V_Se (q = 0) in SbSe2 [I-42d, #122] (at the Se-rich extreme) was studied in ML-r2SCAN+rVV10, where its formation energy equals 0.34 eV.
Within ML-r2SCAN+rVV10, C9H4As2O4Pb [P21/c, #14] is found to have a mean electron effective mass of 2.8 m_e.
a film of SrPd2(100) on CaTiO3(010) was studied in ML-r2SCAN+rVV10 (remark: this method failed a lab check), where its work of separation equals 1.82 J/m².
amorphous Si–As–Se–S (19 at.% Si, 11 at.% As, 9 at.% Se and 61 at.% S) was studied in ML-r2SCAN+D3 (remark: a learned potential made the glass), where its predicted gap without tail states equals 2.50 eV.
GaBi3O6(1 1 0) [Cmc21, #36] was studied in ML-BEEF-vdW, on RPBE's structures, where its adsorption energy of OH by BEEF-vdW equals 1.29 eV.
Within ML-r2SCAN+rVV10, Sr3BiBr3 [I4132] is found to have a hole mass of 1.45 m_e.
KLi2Al3Si2O10 [C2] was studied in ML-HSE06 hybrid DFT, where its shear modulus equals 33.4 GPa.
Ni4ZrHf2Ge4 [Immm, #71] was studied in ML-r2SCAN meta-GGA, where its predicted band gap equals 0.00 eV.